- CaNbSbO6 in P-31c, at 300 K: ML-r2SCAN meta-GGA lattice thermal conductivity κl in the absence of isotopic disorder 6 W/m-K
- ScNi2Y in Pmm2: ML-r2SCAN meta-GGA predicted electronic band gap 0.0 eV
- Mn3FeReF18 in P-1: ML-r2SCAN+U formation energy per atom -2.6 eV/atom
- Ca2SGe2O7(110) in P-421m: ML-r2SCAN meta-GGA ionization energy 5.7 eV